Estimated by a model fitted to DFT

Crystal & Functional & Remark & Ideal work of separation [J m⁻²] \\
\hline
orthorhombic Zr2Se(010)/delafossite PtCoO2(0001) interface & ML-estimated r2SCAN+rVV10 & - & 5.9 \\
P-6m2 TaN(10-10) on P-3m1 ZrTe2(0001) & ML-estimated r2SCAN+rVV10 & - & 0.4 \\
Cmcm Zr3AlN(001) on Pm-3m RuAl(100) & ML-estimated r2SCAN+rVV10 & - & 5.6 \\
C49 ZrSi2(001)/cubic YH2(111) interface & ML-estimated r2SCAN+rVV10 & - & 1.8 \\
tetragonal BaWO4(112)/cubic AlP(100) interface & ML-estimated r2SCAN+rVV10 & - & 1.2 \\
P4/mbm Nb3B2(111) on Cmcm YSi(111) & ML-estimated r2SCAN+rVV10 & - & 3 \\
orthorhombic HfSi(210)/body-centered tetragonal In(110) interface & ML-estimated r2SCAN+rVV10 & - & 1.5 \\
Fm-3m LaBi(100) on Pm-3m ZrRh3(111) & ML-estimated r2SCAN+rVV10 & - & 2.5 \\
CoAl(110) on top of rock salt-structured TiN(110) & ML-estimated r2SCAN+rVV10 & this method has passed no lab check, and failed one on pairs that react & 3.1 \\
Pm-3m SrHg(100) on Fm-3m ZrO2(110) & ML-estimated r2SCAN+rVV10 & this method failed a lab check: work of separation & 1.2 \\
orthorhombic CaSO4(001)/zircon-type CaCrO4(100) interface & ML-estimated r2SCAN+rVV10 & - & 0.5 \\
fcc Rh(100)/cubic NaCl(110) interface & ML-estimated r2SCAN+rVV10 & this method failed a lab check: work of separation & 0.8 \\
Mo(110) on top of β-NaFeO2-structured LiGaO2(100) & ML-estimated r2SCAN+rVV10 & this method failed a lab check: a work of adhesion's change between two substrates & 2.6 \\
bcc Mo(100)/hexagonal Ti(10-10) interface & ML-estimated r2SCAN+rVV10 & - & 5.3 \\
monoclinic ZrTe3(001)/cubic ZnGa2O4(100) interface & ML-estimated r2SCAN+rVV10 & this method failed a lab check: work of separation & 0.4 \\
tetragonal Nb5Se4(100)/α-CdP2(010) interface & ML-estimated r2SCAN+rVV10 & this method failed a lab check: work of separation & 1 \\